Estimates from a network trained on simulations for real and hypothetical materials.

ML-r²SCAN predicts that the (1 1 0) surface of Rh3Ir24Si5 (rhodium iridium silicide) (No. 221) has a surface energy γ of 2.6 J m-2.
ML-r²SCAN gives amorphous cobalt-iron-boron (58 at.% Co, 29 at.% Fe and 13 at.% B) (remark: a learned potential made the glass) a gravimetric density of 8.2 g cm⁻³.
ML-r2SCAN on a learned potential's paths predicts that V migration by the vacancy mechanism in V11CoP2Ir8 (I-43m) (path: the easiest) has a migration barrier of 1.6 eV.
ML-HSE06 + SOC predicts that Zn0.75Mg0.25Se/Hg0.5625Zn0.3125Cd0.125S on GaAs(110) (remark: this method failed a lab check) has a valence band discontinuity ΔEv (positive if higher in Zn0.75Mg0.25Se) of 0.0 eV.
ML-r2SCAN+rVV10 gives K2Hf2S5 (potassium hafnium sulfide) (No. 12) a modulus of rigidity (G) of 20 GPa.
ML-HSE06 + SOC predicts that the interface of In0.6875Ga0.3125As0.75P0.25 with CdS, strained to InP (001) (remark: this method failed a lab check) has a conduction band discontinuity ΔEc (positive if higher in CdS) of 0.1 eV.
ML-r2SCAN+rVV10 predicts that Xe(110) (Fm-3m) on a Ca2Si(100) (Pnma) substrate (remark: this method failed a lab check) has an interface separation energy of 0.1 J m-2.
ML-r²SCAN gives Al2Hf3InPdRh2 (No. 38) a compression modulus of 157 GPa.
ML-r2SCAN+rVV10 predicts that the interface between Pd(001) and KBr(110) (remark: this method failed a lab check) has a work of interfacial separation per unit area of 0.7 J m-2.
ML-r²SCAN gives melt-quenched amorphous Si27.5Mg8.7O63.8 (remark: a learned potential made the glass) a ΔEf of -2.9 eV atom⁻¹.
ML-r²SCAN predicts that Cr3Mo/a-ZrO2 (remark: a learned potential made the glass) has a work per unit area to separate the interface without relaxation of 3.2 J m-2.
ML-r²SCAN gives HfTi2AlN (hafnium titanium aluminum nitride) (No. 63) a plasma frequency of 3.6 eV.
ML-DFT-LDA gives AlIr3 intermetallic (No. 225) a modulus of rigidity (G) of 129 GPa.
ML-r2SCAN+rVV10 gives C6H22Cl4O16P4Zn4 (No. 2) a CBM effective mass of 0.8 m₀.
ML-HSE predicts that the (11-20) surface of K6O6Te (No. 148) (from the bulk band edges) has a VBM depth below vacuum of 3.5 eV.
ML-r²SCAN gives AsO6W (No. 225) a modulus of rigidity (G) of 134 GPa.